Estimates for ideal, clean interfaces

According to ML-r2SCAN+rVV10, the Pt(111)/olivine-structured BeAl2O4(101) interface (remark: this method failed a lab check: a work of adhesion's change between two substrates) has an interfacial cleavage energy of 1.43 J/m². At the ML-r2SCAN+rVV10 level, ScPd3(100) on a Ta2B(001) substrate shows a work of separation (WoS) of 4.84 J/m². At the ML-r2SCAN+rVV10 level, RbLuSe2(0001) on an AgGaSe2(101) substrate shows a work of separation (WoS) of 0.32 J/m². According to ML-r2SCAN+rVV10, LiTl(100) on a Rb2SnCl6(110) substrate (remark: this method failed a lab check: work of separation) has a work of separation (WoS) of 1.43 J/m². At the ML-r2SCAN+rVV10 level, P63/mmc AlTi4N3(0001) on R32 Ni3S2(01-12) shows a work of separation (WoS) of 4.09 J/m². At the ML-r2SCAN+rVV10 level, Y(0001) on ZrN(110) (rock salt structure) (remark: this method has passed no lab check, and failed one on pairs that react) shows an interfacial cleavage energy of 3.47 J/m². According to ML-r2SCAN+rVV10, Pnnm CuSe2(010) on Pa-3 PdAs2(100) has a work of separation (WoS) of 0.76 J/m². At the ML-r2SCAN+rVV10 level, Fm-3m Al(111) on P63/mmc Dy(0001) shows a work of separation (WoS) of 2.54 J/m². According to ML-r2SCAN+rVV10, the Re(0001)/Sr-terminated orthorhombic perovskite-structured SrSnO3(010) interface (remark: this method failed a lab check: a work of adhesion's change between two substrates) has an interfacial cleavage energy of 1.05 J/m². At the ML-r2SCAN+rVV10 level, R-3m RbLaSe2(0001) on F-43m InAs(111)A shows a work of separation (WoS) of 0.23 J/m². According to ML-r2SCAN+rVV10, P-6m2 WC(11-20) on Fm-3m K2Te(110) (remark: this method failed a lab check: work of separation) has a work of separation (WoS) of 1.14 J/m². According to ML-r2SCAN+rVV10, monoclinic MoO2(010) on a CuGaS2(103) substrate (remark: this method failed a lab check: work of separation) has a work of separation (WoS) of 0.92 J/m². At the ML-r2SCAN+rVV10 level, Ti3AlC(110) on a RuSb2(010) substrate (remark: this method failed a lab check: work of separation) shows a work of separation (WoS) of 2.96 J/m². At the ML-r2SCAN+rVV10 level, Ni(100) on a Ti6O(10-10) substrate shows a work of separation (WoS) of 4.96 J/m². According to ML-r2SCAN+rVV10, the Li(110)/Ta-terminated 211 MAX-structured Ta2AlC(0001) interface (remark: this method has passed no lab check, and failed one on pairs that react) has an interfacial cleavage energy of 2.31 J/m². According to ML-r2SCAN+rVV10, Pt2B(0001) on a SbI3(01-12) substrate (remark: this method failed a lab check: work of separation) has a work of separation (WoS) of 1.09 J/m². At the ML-r2SCAN+rVV10 level, ScSi(111) on a MoO3(100) substrate (remark: this method failed a lab check: work of separation) shows a work of separation (WoS) of 2.47 J/m². According to ML-r2SCAN+rVV10, Pnma Sr2Si(001) on R-3m NaInS2(10-14) has a work of separation (WoS) of 1.04 J/m². At the ML-r2SCAN+rVV10 level, PdCu3(100) on a Fe3O4(100) substrate shows a work of separation (WoS) of 1.71 J/m². At the ML-r2SCAN+rVV10 level, Pd3Sn(100) on a LaCuO3(01-12) substrate shows a work of separation (WoS) of 2.77 J/m². At the ML-r2SCAN+rVV10 level, NbAu2(10-10) on a KO(111) substrate (remark: this method failed a lab check: work of separation) shows a work of separation (WoS) of 3.65 J/m². According to ML-r2SCAN+rVV10, Ta2Si(211) on a B4C(010) substrate (remark: this method failed a lab check: work of separation) has a work of separation (WoS) of 4.76 J/m². At the ML-r2SCAN+rVV10 level, Cmcm HfSi2(021) on Fm-3m Pt(111) shows a work of separation (WoS) of 4.56 J/m². At the ML-r2SCAN+rVV10 level, Fm-3m Th(100) on Pnma Ba3GeO(010) (remark: this method failed a lab check: work of separation) shows a work of separation (WoS) of 0.98 J/m².